Please note that all values here are machine-learned estimates of the indicated method's results, not actual calculations or measurements. Some random noise has been added.

Question: For a vacancy of Y next to As on O's site in cubic Y2O3 (Ia-3), what is the binding energy for neutral defects (isolated defects minus complex) in estimated HSE? Answer: 4.60 eV.
Our estimated HSE estimate of the interstitial trapping energy (energy before capture minus energy after, neutral charge states throughout) for one Ru atom in an interstitial position bound to the N2V complex in diamond cubic silicon (No. 227) is 2.6 eV.
For a Cr–Zn defect pair (Cr(i)–Zn(La)) in hexagonal La2O3 (P-3m1), the pairing energy for neutral defects (positive = bound) expected from estimated HSE is 5.2 eV.
Method: estimated HSE; property: binding energy (positive if they attract) (between neutral defects); structure: a N–Fe defect pair (N$_{\mathrm{Ge}}$–Fe$_{\mathrm{Ge}}$) in α-germanium; value: 1.8 eV.
The estimated HSE Eb (isolated defects minus complex) for neutral pair from neutral constituents for Co_{Ga}-Te_{O} in InGaZnO4 (IGZO) (P2/m, modeled as an ordered alloy) is 1.6 eV.
The entry for Ir(001) deposited over N at an areal density of 6.9 nm^-2 on CaF2(111) (remark: this method failed a lab check: a work of adhesion's change between two substrates) records the estimated r2SCAN+rVV10 work of separation after relaxation as about 0.4 J m-2.
According to estimated r²SCAN, the segregation energy per atom (most stable interface position minus a position inside the semiconductor) for a single Mo interstitial at the interface that Si(001) forms with Zr0.7La0.3O1.85 (remark: an idealized interface; a learned potential made the glass) equals 0.2 eV.
As for ReB2(10-10) covered first with a sheet density of 7.4e14 Cl atoms per cm² and then with Cd(0001) (remark: not checked against measurements), the work of separation with estimated r²SCAN comes out at 0.2 J m-2.
Property: best-site segregation energy (interface minus semiconductor interior); system: the Se-on-Si substitution at the buried interface of Ni5Ga3 (relaxed from COD 1523251)-covered Si(001) (remark: an idealized interface); estimated r²SCAN value: -1.37 eV.
Here the relaxed work of separation for a film of NiAl(110) on YOF(0001) with Mn at 4.0 atoms per nm² at the interface (remark: this method failed a lab check: a work of adhesion's change between two substrates) is given by estimated r2SCAN+rVV10 as 0.99 J m-2.
